Machine-learning estimates, not calculations

ferroelectric orthorhombic HfO2, W-on-Hf substitution adjacent to a single Sr atom replacing Hf | estimated HSE06 | binding energy (positive if they attract) (Sr_Hf(-2) + W_Hf(-3) → Sr_Hf–W_Hf(-5)): -0.62 eV
β-Si3N4 in P63/m, nearest-neighbor pair of Ti in place of one Si atom and Te on the N site | estimated HSE06 | binding energy (attraction positive) for Te_N(+2) + Ti_Si(0) → Te_N–Ti_Si(+2): 0.9 eV
4H-SiC in P63mc, Al_Si-Al_Si pair | ML-predicted HSE06 | energy released by the reaction Al_Si(-1) + Al_Si(0) → Al_Si–Al_Si(-1): 0.15 eV
corundum (Al2O3), one Be atom in place of a host Al atom immediately neighbouring C substituting for Al | estimated HSE06 (remark: shallow levels aren't counted) | location of ε(-5/-6) above the valence band edge: 7.82 eV
β-Ga2O3, nearest-neighbor pair of a vacancy on the gallium site and a W_Ga substitution | ML-HSE06 (remark: shallow levels aren't counted) | E_C − ε(-1/-2): 0.57 eV
silicon, diffusing W interstitials carrying total charge 0 | ML-predicted r2SCAN | migration barrier: 2.12 eV
hexagonal La2O3 in P-3m1, first-neighbour pair formed by substitutional C on the O site and Li at an interstitial site | estimated HSE06 (remark: shallow levels aren't counted) | transition level below conduction band (0/-1): 1.94 eV
wurtzite GaN, Te at a site normally held by N in the first coordination shell of O occupying one N site | ML-HSE06 (remark: shallow levels aren't counted) | ε(+2/0) above the valence band maximum: 3.12 eV
rutile GeO2 in P42/mnm, Co_i defect immediately neighbouring an interstitial Cu atom | ML-HSE06 (remark: shallow levels aren't counted) | +1/0 thermodynamic level (from VBM): 3.49 eV
Hf0.5Zr0.5O2 in hafnia's polar orthorhombic form, with Hf and Zr in alternate (001) planes, In_Zr substitutional defect and Mg on the Zr sublattice on neighbouring sites | surrogate HSE06 | complex binding energy, In_Zr(-1) + Mg_Zr(-2) → In_Zr–Mg_Zr(-3): -0.22 eV
2H-MoS2 in P63/mmc, substitutional Ni on the Mo site as a nearest neighbour of one Se atom in place of a host S atom | ML-predicted HSE06 | binding energy with pair and constituents neutral: 0.07 eV
zinc-blende InP in F-43m, Ge_In-N_P complex | surrogate HSE06 | binding energy (positive if they attract) (Fermi level at the valence band's top): -0.13 eV
GaAs in F-43m, vacancy-mediated Cl_As (V_As partner) [+3], zinc-blende | ML-predicted r2SCAN | activation energy for migration: 2.43 eV
monoclinic ZrO2, N on O's site next to interstitial N | ML-predicted HSE06 | energy gain upon N_O(-1) + N_i(+1) → N_O–N_i(0): 1.36 eV
zincite (ZnO), extra H atom between lattice sites in the first coordination shell of one Nb atom in place of a host Zn atom | ML-predicted HSE06 | binding energy for Nb_Zn(+2) + H_i(+1) → Nb_Zn–H_i(+3): -0.9 eV
CuAu-I ordered InGaAs2 in P-4m2, Ni_In-V_In complex, an ordered alloy | ML-estimated HSE06 (remark: shallow levels aren't counted) | ε(-1/-2) referenced to the valence band edge: 0.42 eV
cubic BN, Hf on B's site next to Sc on B's site | ML-predicted HSE06 (remark: shallow levels aren't counted) | transition level above valence band (0/-1): 5.06 eV
zinc-blende CdTe, Pd_int in charge state +2 | ML-predicted HSE06 | hopping barrier for long-range diffusion: 0.63 eV
diamond-cubic Ge in Fd-3m, nearest-neighbour configuration of an interstitial Na atom and interstitial Mn | estimated HSE06 | binding energy (positive if they attract) (between neutral defects): 0.29 eV
zinc-blende ZnSe, V_Zn defect directly beside Ag at a site normally held by Zn | surrogate HSE06 (remark: shallow levels aren't counted) | (-1/-2) level measured from the valence band maximum: 0.92 eV